Surrogate-model predictions

4H-SiC, nearest-neighbor pair of an arsenic atom occupying a silicon site and an Ag_Si substitution by ML-HSE06 => pair binding energy for a Fermi level at the valence band's top -0.07 eV
polar orthorhombic HfO2, complex of a Mn atom occupying a Hf site and a K interstitial by ML-predicted HSE06 => pair binding energy for a Fermi level at the host's own trapped hole's level -0.17 eV
beta-Ga2O3 (space group C2/m), complex of W substituting for Ga and a N interstitial by surrogate HSE06 (remark: shallow levels aren't counted) => transition level above valence band (+1/0) 2.93 eV
theta-Al2O3, lanthanum in place of one aluminum atom next to a sodium atom at an interstitial site by ML-estimated HSE06 => energy lowering upon pairing, La_Al(0) + Na_i(+1) → La_Al–Na_i(+1) 0.23 eV
diamond cubic Si, one Be atom in an interstitial position as a nearest neighbour of C occupying one Si site by surrogate HSE06 (remark: shallow levels aren't counted) => thermodynamic +1/0 level above the valence band 0.31 eV
monoclinic ZrO2, C in place of one Zr atom beside an Al_Zr substitution by estimated HSE06 (remark: shallow levels aren't counted) => E(+1/0) − E_VBM 0.89 eV
bulk hexagonal BN, Al on B's site next to Sc on B's site by estimated HSE06 => charge-conserving binding energy for Al_B(0) + Sc_B(+1) → Al_B–Sc_B(+1) 0.56 eV
α-quartz SiO2, Sr at a site normally held by Si in the first coordination shell of the Hf_Si substitutional defect by ML-HSE06 => fixed-charge binding energy (q = -2) 0.11 eV
zinc-blende GaAs (space group F-43m), In_Ga-Si_As pair by ML-HSE06 => binding energy at E_F = the conduction band's bottom -0.04 eV
HfZrO4 (space group Pc), nearest-neighbor pair of a vacant Zr site and a vacancy on the Zr site, an ordered alloy by surrogate HSE06 => binding energy for v_Zr(0) + v_Zr(0) → v_Zr–v_Zr(0) 1.46 eV
GaN (space group P63mc), interstitial Ti atoms with charge +4, wurtzite by ML-r2SCAN => migration barrier 1.68 eV
w-AlN, Re occupying one Al site in the first coordination shell of Sn substituting for Al by ML-estimated HSE06 (remark: shallow levels aren't counted) => ε(-1/-2) − E_V 5.1 eV